Neural-network predictions for possibly hypothetical materials (not calculations):

When CdSe/Hg0.5Cd0.5Se on GaSb(110) is calculated with ML-HSE06 with spin–orbit coupling (remark: this method failed a lab check), the valence band discontinuity ΔEv (positive if higher in the first layer) is -0.31 eV.
When tetragonal Nb8Si11As5 (P4mm) is calculated with ML-r²SCAN, the K0 is 168 GPa.
We ran ML-r²SCAN on PtSi on InAlAs2(001) and found that its interfacial energy σ is 0.67 J/m².
We ran ML-r²SCAN on the (10-14) surface of CeMgN2 (R-3m) and found that its valence band maximum below the vacuum level is 3.62 eV.
When the (100) surface of tetragonal MnAl4SiB2 (I4/mcm) is calculated with ML-r²SCAN, the surface energy is 1.40 J/m².
When Rh(001) on Ta-ended TaN(0001) (ε-TaN structure) is calculated with ML-r2SCAN+rVV10 (remark: this method failed a lab check), the reversible work per unit area to separate the interface into two free surfaces is 6.59 J/m².
When AgPt2 (P4/nmm) is calculated with ML-r2SCAN+rVV10, the E_form is -0.02 eV/atom.
When monoclinic Co3(AsO4)2 (P21/c) is calculated with ML-r2SCAN+U, the K0 is 97 GPa.